Formula, Space group, Theory, vt [km s⁻¹]
FMnScS₃, P2₁/m, ML-r²SCAN, 2.71
V₃Th₂O₉, P1, ML-r2SCAN+U, 3.29
Ge2CuO2F2, I4/mmm, ML-r²SCAN, 2.31
La3Mg2Au2P4, P-3m1, ML-r²SCAN, 2.52
Mg6Pt2Ag, P-3m1, ML-r²SCAN, 2.04
VTiMg₁₄O₁₆, Pmmm, ML-r2SCAN+U, 5.82
O₅CrZn₄, P4/mmm, ML-r²SCAN, 3.03
InRu₂Eu₂, C2/c, ML-r²SCAN, 1.74
CuGa₅Dy₃BaSi, Amm2, ML-r²SCAN, 2.51
Rh₄CuNb₅, P4/mmm, ML-r²SCAN, 2.65
RhRu₁₈CrTi₄, P4/mmm, ML-r²SCAN, 3.49
YbB, Cmcm, ML-r²SCAN, 2.10